Estimated by a model fitted to DFT

HfZrO4 (Pc), Be on Hf's site next to interstitial H, an ordered alloy by surrogate hybrid DFT (HSE06) => binding energy (positive if they attract) (Be_Hf(0) + H_i(+1) → Be_Hf–H_i(+1)) 1.06 eV
ferroelectric orthorhombic hafnium oxide, Y-Mn pair (Y(Hf)–Mn(i)) by surrogate hybrid DFT (HSE06) => binding energy (positive if they attract) (Y_Hf(-1) + Mn_i(-1) → Y_Hf–Mn_i(-2)) 0.05 eV
CuAu-I ordered InGaAs2 (P-4m2), Lu on In's site next to Zn on Ga's site, an ordered alloy by estimated hybrid DFT (HSE06) => binding energy (positive if they attract) (Fermi level at the conduction band's bottom) -0.02 eV
3C-silicon carbide, Sc-vacancy pair (Sc(Si)–V(Si)) by ML-predicted hybrid DFT (HSE06) (remark: shallow levels aren't counted) => transition level below conduction band (-1/-2) 0.28 eV